# Learned estimates of DFT results

Calculations on VFeRh4F22 (space group P-6) with ML-hybrid DFT (HSE06) yield an estimated band gap of 0.4 eV. Calculations on Cs2MnH5 (space group I4mm) with ML-hybrid DFT (HSE06) yield an estimated band gap of 2.5 eV. With ML-hybrid DFT (HSE06), we obtain for Hf6In3BAs3O25 (space group P31m) an estimated band gap of 0.6 eV. With ML-hybrid DFT (HSE06), we obtain for Ag2AuCrSe4 (space group I-4) an estimated band gap of 0.0 eV.